Q: What does ML-r2SCAN give for NbZnF6 (Pmn21, #31)?
A: The vibrational free energy at 1000 K is -305 meV atom⁻¹.

Q: What does ML-r2SCAN give for Mn3Zr5 (P63/mcm, #193)?
A: The vibrational free energy at 1000 K is -428 meV atom⁻¹.

Q: What does ML-r2SCAN+U give for WCoNi2O6 (R3, #146)?
A: The vibrational free energy at 1000 K is -212 meV atom⁻¹.

Q: What does ML-r2SCAN give for Mn16Ti6Si7 (Cm, #8)?
A: The vibrational free energy at 1000 K is -292 meV atom⁻¹.

Q: What does ML-r2SCAN+rVV10 give for SnLa2I2 (R-3m, #166)?
A: The vibrational free energy at 1000 K is -547 meV atom⁻¹.

Q: What does ML-r2SCAN give for TiNaF5 (C2/c, #15)?
A: The vibrational free energy at 1000 K is -291 meV atom⁻¹.

Task: estimate the ML-r2SCAN result for VGaO4 (P31c, #159).
Answer: vibrational free energy at 1000 K -210 meV atom⁻¹

Task: estimate the ML-r2SCAN+U result for WRh6MgO12 (P-1, #2).
Answer: vibrational free energy at 1000 K -178 meV atom⁻¹